Approximate values from a learned model for materials that may not exist

According to ML-r2SCAN, Na7NbO6 (space group R3) (at 300 K) has a κ_L of 2.7 W m-1 K-1.